Surrogate-model predictions for known or invented materials

Formula	Symmetry	Case	Theory	Remark	Result
GaAs/Hg0.25Mg0.75Se on Hg0.25Mg0.75Se(001)	-	-	ML-HSE06 + SOC	this method failed a lab check	hole barrier from the first layer into the second 1.3 eV
Sr3IrN3	P63/m	(10-10) surface	ML-r2SCAN	-	work function 2.5 eV
La3 Mo1 O18 Si6	P3	-	ML-r2SCAN	-	formation energy -3.1 eV/atom
Al2 N6 W3	P6_322	T = 300 K	ML-r2SCAN	-	isotopically pure lattice thermal conductivity 46 W/(m K)
Ba3Mg2Ag7	R-3m	(10-17) surface	ML-r2SCAN	-	surface energy 0.6 J/m2
bilayer SbAsO3	-	-	ML-r²SCAN+rVV10	this method failed a lab check	work of separation 0.36 J/m²
Al1 Ba3 La1 O8 Si1	Pc	T = 300 K	ML-r2SCAN	-	isotopically pure lattice thermal conductivity 1.1 W/(m K)
Hf1 Mg1 Na2 Te4	P2/m	(10-2)-oriented surface	ML-r2SCAN	-	surface energy 0.3 J/m2
Al1 Mo3 O14 Sr6	C2	-	ML-r²SCAN+U	-	formation energy -2.9 eV/atom
amorphous Ge33W6Se61	-	-	ML-r2SCAN	a learned potential made the glass	static dielectric constant 11
KNbSe2	P63/mmc	-	ML-HSE06	-	predicted band gap 1.1 eV
monoclinic HfTe3(001)/t-ZrO2(001) stack	-	-	ML-r²SCAN+rVV10	this method failed a lab check	work of separation 0.3 J/m²
glassy Al0.53Mg0.26Zr0.14Si0.07O0.662N0.542	-	-	ML-r²SCAN with HSE06's shift	a learned potential made the glass; this method failed a lab check	predicted Tauc gap 3.9 eV
CdMg2Te3	Cc	-	ML-r2SCAN	-	static dielectric constant 8
B2 Co2 Pu1	I4/mmm	-	ML-r2SCAN	-	resistivity at 300 K 22 μΩ cm
In0.3125Ga0.6875As/Al0.1875Ga0.8125P on In0.125Ga0.875As(001)	-	-	ML-HSE06 + SOC	this method failed a lab check	hole barrier from the first layer into the second 0.4 eV
a-Ir0.9Sr0.1O1.16N0.5/GaN	-	-	ML-r²SCAN with hybrid band edges	a learned potential made the glass; this method failed a lab check	electron barrier 0.7 eV
Hf3 La2 Ni1 P2	Pm-3m	-	ML-r2SCAN	-	plasma frequency 3.3 eV
C1 Hf2 Lu1 N5	C2/m	(10-1)-oriented surface	ML-r2SCAN	-	ionization potential 5.2 eV
glassy Ga15S52Se19Te14	-	-	ML-r²SCAN with HSE06's shift	a learned potential made the glass; this method failed a lab check	predicted Tauc gap 1.1 eV
B24 C1 Mg2	P-4n2	(100)-oriented surface	ML-r2SCAN	-	surface energy 2.9 J/m2
β-AlIn0.5Ga0.5O3–β-(Al0.75In0.25)2O3 heterointerface on a (010) β-Al0.25In0.5Ga1.25O3 substrate	-	-	an ML model of a dielectric-dependent hybrid + SOC	this method failed a lab check	hole barrier from the first layer into the second 0.2 eV
film of ZrPt3 on H-terminated diamond(001)	-	-	ML-r²SCAN with HSE06 band edges	this method failed a lab check	electron barrier 4.7 eV
SiGe (18.75% Ge)–AlAsSb (6.25% Sb) heterointerface on a (001) AlAs substrate	-	-	ML-HSE06 + SOC	this method failed a lab check	electron barrier from the first layer into the second 0.5 eV
Br2 Co1 H1	R3m	-	ML-r²SCAN+rVV10	-	electron effective mass 6 m_e
H in Pt at 800 K	-	-	ML-r2SCAN	-	free energy of segregation to grain boundaries -0.1 eV
ZnCS2	I-42d	-	ML-PBE0	-	formation energy -0.2 eV/atom
crystalline Ir3TiN4 on amorphous HfSiO4	-	-	ML-r2SCAN	a learned potential made the glass	unrelaxed work of separation 1.1 J/m²
glassy W52Ti15N23Hf10	-	-	ML-r2SCAN	a learned potential made the glass; the modulus is about 15% above a fully relaxed glass's	Young's modulus 216 GPa
lithium zinc thiophosphate	I-4	-	ML-r2SCAN	-	shear modulus 17 GPa
NiAl(110) on a Li2SiO3(100) substrate	-	-	ML-r²SCAN+rVV10 with HSE06 band edges	-	electron barrier 3.2 eV
Hf1 Ir2 La1 Ti1	I-4m2	-	ML-r2SCAN	-	predicted band gap 0.0 eV